These calculated values have been blurred a little, so none is exact

## alpha-Al2O3 in R-3c, vacancy of Al next to a vacancy of O
approximate HSE06 results
remark: the host may rearrange around v_Al–v_O(-3)
(-2/-3) charge transition level below the CBM: 2.47 eV

## 4H-SiC in P63mc, #186, Be_Si-Cl_C
approximate HSE06 results
(0/-1) charge transition level below the CBM: 0.21 eV

## bixbyite In2O3 in Ia-3, Mo on In's site next to interstitial O
approximate HSE06 results
(+3/+1) charge transition level below the CBM: 1.72 eV

## Si, As_Si-Si_i
approximate HSE06 results
remark: As_Si–Si_i(0) has rearranged away from the named sites; As_Si–Si_i(-1) has rearranged away from the named sites
(0/-1) charge transition level below the CBM: 0.79 eV

## zinc blende SiGe, As_Si-V_Si, chemically ordered alloy
approximate HSE06 results
remark: As_Si–v_Si(0) can rearrange into a lower defect; As_Si–v_Si(-1) can rearrange into a lower defect
(0/-1) charge transition level below the CBM: 0.91 eV

## rutile GeO2, N_O-H_i
approximate HSE06 results
remark: N_O–H_i(+6) can rearrange into a lower defect; N_O–H_i(+6) may not be converged; N_O–H_i(+4) may not be converged; the host may rearrange around N_O–H_i(+6)
(+6/+4) charge transition level below the CBM: 3.98 eV

## h-BN in P63/mmc, Si on B's site next to a vacancy of B
approximate HSE06 results
remark: Si_B–v_B(-3) may not be converged
(-2/-3) charge transition level below the CBM: -0.11 eV

## HfZrO4 in Pc, Al on Zr's site next to Si on Hf's site, an ordered alloy
approximate HSE06 results
remark: the host may rearrange around Al_Zr–Si_Hf(+1); the host may rearrange around Al_Zr–Si_Hf(+2)
(+2/+1) charge transition level below the CBM: 5.09 eV

## GaN, Ca_Ga-V_Ga
approximate HSE06 results
remark: Ca_Ga–v_Ga(-4) may not be converged; Ca_Ga–v_Ga can rearrange into a lower defect
(-3/-4) charge transition level below the CBM: -0.06 eV

## Ge, As_Ge-Bi_Ge
approximate HSE06 results
(+2/0) charge transition level below the CBM: 0.55 eV

## 2H-MoS2, Cl_S-Ti_Mo
approximate HSE06 results
(0/-1) charge transition level below the CBM: 1.11 eV

## ZnO, Sn_Zn-V_O
approximate HSE06 results
remark: Sn_Zn–v_O(+4) may not be converged
(+4/+2) charge transition level below the CBM: 2.53 eV

## InP, P_In-Se_P
approximate HSE06 results
remark: at or just beyond a band edge in HSE06
(+3/+2) charge transition level below the CBM: 1.94 eV

## CdTe, As_Te-As_Te
approximate HSE06 results
remark: a lower state of As_Te–As_Te(+1) may be missing
(+2/+1) charge transition level below the CBM: 2.32 eV

## baddeleyite-type HfO2, Ca_Hf-La_Hf
approximate HSE06 results
remark: the host may rearrange around Ca_Hf–La_Hf(0); the host may rearrange around Ca_Hf–La_Hf(-1)
(0/-1) charge transition level below the CBM: 4.77 eV

## wurtzite AlN in P63mc, Y on Al's site next to a vacancy of N
approximate HSE06 results
(+2/+1) charge transition level below the CBM: 4.55 eV